Approximate values from a learned model for known or invented materials:

a-Si₀.₇₉Mg₀.₁₆Zr₀.₀₅O₀.₅₁₈N₀.₈₈₂
functional: ML-DFT-r2SCAN
remark: a learned potential made the glass
static k value: 8.7

P6₃mc CdS (112̄0)/P6₃mc PbI₂ (0001) [4H polytype]
functional: ML-r2SCAN+rVV10
remark: this method failed a lab check
ideal work of separation (W_sep): 0.21 J/m2

Sc₅MoRu₆ [Immm, orthorhombic], neutral V_Sc, Sc-rich conditions
functional: ML-DFT-r2SCAN
energy of formation: 4.26 eV

Cs₂RuO₄ [Pnma, orthorhombic]
functional: ML-r2SCAN+rVV10
shear modulus: 11.0 GPa